formula, symmetry, functional, result
RaCa3Mg6Pd2S13, C2, ML-r²SCAN+rVV10, mean linear CTE at 300 K 12.0 ppm/°C
La5Er6Tm9S30, P-1, ML-r²SCAN, mean linear CTE at 300 K 9.2 ppm/°C
Cs5LiBi2, P63/mmc, ML-r²SCAN+rVV10, mean linear CTE at 300 K 31.2 ppm/°C
Zr5ZnSb2, Pnma, "ML-r²SCAN+rVV10, quasi-harmonic to first order", r²SCAN orientation-averaged coefficient of linear thermal expansion at 300 K 8.6 ppm/°C
In2Mo2O7, I-42m, ML-r²SCAN+U, mean linear CTE at 300 K 7.7 ppm/°C
TiCoAs, Pnma, ML-r²SCAN, mean linear CTE at 300 K 9.8 ppm/°C
TaFe3, Pm-3m, ML-r²SCAN, mean linear CTE at 300 K 9.1 ppm/°C
LiAlSe2, R-3, ML-r²SCAN, mean linear CTE at 300 K 12.9 ppm/°C
MgSc2MnCu2S6, P2_1/m, ML-r²SCAN, mean linear CTE at 300 K 13.7 ppm/°C
Dy2CrO6, P212121, "ML-r²SCAN, quasi-harmonic to first order", r²SCAN orientation-averaged coefficient of linear thermal expansion at 300 K 8.6 ppm/°C
Ga2H2Pb2Br2O5, Pnma, ML-r²SCAN, mean linear CTE at 300 K 16.6 ppm/°C
LaFeGe2, P2_1/m, "ML-r²SCAN, quasi-harmonic to first order", r²SCAN orientation-averaged coefficient of linear thermal expansion at 300 K 12.6 ppm/°C
TiTaAuN, P-3m1, "ML-r²SCAN, quasi-harmonic to first order", r²SCAN orientation-averaged coefficient of linear thermal expansion at 300 K 8.8 ppm/°C
Fe21O24N5, P312, "ML-r²SCAN, quasi-harmonic to first order", r²SCAN orientation-averaged coefficient of linear thermal expansion at 300 K 6.2 ppm/°C
AgZn2InTe4, I-42m, "ML-r²SCAN, quasi-harmonic to first order", r²SCAN orientation-averaged coefficient of linear thermal expansion at 300 K 8.2 ppm/°C
NiC4N6, P4_2/mnm, ML-r²SCAN, mean linear CTE at 300 K 11.8 ppm/°C